Approximate values from a learned model for possibly hypothetical materials (not calculations):

When the a-Nb2Zr2Te9/4H-SiC interface is calculated with ML-r2SCAN with hybrid band edges (remark: a learned potential made the glass; this method failed a lab check), the conduction band offset (CBO, Nb2Zr2Te9 minus 4H-SiC) is 0.37 eV.

We ran ML-r2SCAN with hybrid band edges on amorphous La0.8Al0.2O1.5 on monolayer MoS2 (remark: a learned potential made the glass; this method failed a lab check) and found that its conduction band offset (CBO, La0.8Al0.2O1.5 minus MoS2) is 3.73 eV.

We ran ML-r2SCAN with hybrid band edges on the a-Ga0.6Mg0.4O1.3/GaN interface (remark: a learned potential made the glass; this method failed a lab check) and found that its conduction band offset (CBO, Ga0.6Mg0.4O1.3 minus GaN) is 0.59 eV.

We ran ML-r2SCAN with hybrid band edges on the a-LaTaO4/Ge interface (remark: a learned potential made the glass; this method failed a lab check) and found that its conduction band offset (CBO, LaTaO4 minus Ge) is 2.51 eV.